{"compound": "MnBO3", "space_group": "R-3", "system": "neutral vacant O site, O-rich", "method": "ML-r²SCAN", "E_form [eV]": 4.25}
{"compound": "Ba2PdTiS6", "space_group": "Fm-3m", "system": "Ba interstitial migration, ion charge: 2, path: the easiest", "method": "ML-r²SCAN on a learned potential's paths", "migration barrier [eV]": 0.96}
{"compound": "Ta4NiB4", "space_group": "C2/m", "method": "ML-GGA-PBEsol", "electron-phonon resistivity at 300 K [uOhm cm]": 20.4}
{"compound": "Ba2Sr6MnSn2S11", "space_group": "R-3", "system": "300 K", "method": "ML-r²SCAN+rVV10", "phonon thermal conductivity of the isotopically pure crystal [W/(m K)]": 1.24}
{"compound": "NdYO3", "space_group": "Pnma", "method": "ML-r²SCAN", "modulus of rigidity (G) [GPa]": 67}
{"compound": "amorphous La56Si30Al14 oxide", "method": "ML-HSE", "remark": "a learned potential made the glass", "predicted bandgap energy with band tails included [eV]": 5.49}
{"compound": "junction between Al0.125Ga0.875P0.625Sb0.375 and Al0.25Ga0.75As0.0625Sb0.9375, coherently strained to (001)-oriented In0.625Al0.375As", "method": "ML-HSE06 + spin-orbit coupling", "remark": "this method failed a lab check", "conduction band discontinuity ΔEc (positive if higher in Al0.25Ga0.75As0.0625Sb0.9375) [eV]": 0.39}
{"compound": "LaOF(001)/MgO(100)", "method": "ML-r²SCAN+rVV10 with HSE06 band edges", "valence band discontinuity ΔEv (positive if higher in LaOF) [eV]": -0.39}
{"compound": "LaCo2GeB", "space_group": "I-4m2", "method": "ML-GGA-PBEsol", "electron-phonon resistivity at 300 K [uOhm cm]": 27.0}
{"compound": "amorphous Ge7Sb28Se65", "method": "an ML model of a learned potential", "dens. [g/cm³]": 4.90}
{"compound": "Ni(LuF4)F", "space_group": "C2/c", "system": "(010) surface plane, from the bulk band edges", "method": "ML-HSE", "ionisation energy [eV]": 9.19}
{"compound": "Re3Ta deposited on a-ZrO2", "method": "ML-r²SCAN", "remark": "a learned potential made the glass", "unrelaxed work of separation [J m⁻²]": 3.35}
{"compound": "Mg2Pt8Sb", "space_group": "P4/mmm", "system": "neutral vacant Mg site, Mg-rich", "method": "ML-r²SCAN", "E_form [eV]": 3.55}
{"compound": "KSnPS4", "space_group": "P2_1/c", "system": "(100) surface plane", "method": "ML-r²SCAN+rVV10", "γ_surf [J m⁻²]": 0.20}
{"compound": "HfGe2 on H-terminated diamond(001)", "method": "ML-r²SCAN with HSE06 band edges", "remark": "this method failed a lab check", "electron Schottky barrier [eV]": 4.77}
{"compound": "Sb(0001) deposited on LiF(110) (rock salt structure)", "method": "ML-r²SCAN+rVV10 with HSE06 band edges", "electron Schottky barrier [eV]": 6.35}